crystal	space group	case	method	remark	result
V2Mo2O11	Cmcm, No. 63	oxygen vacancy (v_O) diffusion, ion charge: -2, path: the easiest	ML-r²SCAN+U on a learned potential's paths	-	migration barrier 0.79 eV
Rh3CuGa2	P-3m1, No. 164	-	ML-r²SCAN	-	plasma frequency 5.01 eV
Zr8TlZn3Fe8	Cm, No. 8	-	ML-r²SCAN	-	formation energy -0.11 eV/atom
SrPd2InGe	P4/nmm, No. 129	-	ML-r²SCAN	-	formation energy -0.72 eV/atom
P42/mnm TaO2(100) on P-3m1 SrMg2As2(0001), fit 2	-	-	ML-r²SCAN+rVV10	this method failed a lab check	work of separation 0.78 J/m²
melt-quenched amorphous (SiO2)0.567(WO3)0.364(Ga2O3)0.07	-	-	ML-r²SCAN+rVV10	a learned potential made the glass	Young's modulus 44.2 GPa
SrYSbTe	R3m	F on Te's site	ML-r²SCAN+rVV10 with HSE06 band edges	further charges may be stable	transition level above valence band (+1/0) 0.72 eV
Ba2YAlS5	Cmc21, No. 36	evaluated at temperature T = 300 K	ML-r²SCAN+rVV10	-	isotopically pure lattice thermal conductivity 2.74 W/(m K)
Hf2Zr3AlSi2N	C2/c, No. 15	-	ML-r²SCAN	-	plasma energy in r2SCAN 2.26 eV
amorphous Si0.9Al0.1O1.95 on monolayer MoSe2	-	-	ML-r²SCAN with hybrid band edges	a learned potential made the glass; this method failed a lab check	electron barrier 2.55 eV
Pd6GaBi	P4/mmm, No. 123	-	ML-r²SCAN	-	phonon-limited resistivity at 300 K 32.7 μΩ cm
CoAl(110) on ZnTiO3(0001) (ilmenite structure)	-	-	ML-r²SCAN+rVV10 with HSE06 band edges	-	electron barrier 1.64 eV
Zr10Sc5Ta3Co4Ru12	I-4, No. 82	-	ML-r²SCAN, quasi-harmonic to first order	-	mean linear thermal expansion at 300 K by r2SCAN 6.8 10⁻⁶/K
Cs2Au3Sc5	Ibam, No. 72	V_Sc⁰ center, μ_Sc at the Sc-rich limit	ML-r²SCAN+rVV10	-	formation energy 1.26 eV
amorphous HfSiO4/crystalline HfC interface	-	-	ML-r²SCAN	a learned potential made the glass	unrelaxed work of separation 1.23 J/m²
BL PtBrS	-	-	ML-r²SCAN+rVV10	this method failed a lab check	work of separation 0.306 J/m²